ML estimates.

[ML-DFT-r2SCAN] monoclinic Ba8PdPt2Ga (No. 10): least unscreened plasma energy over polarisations = 1.63 eV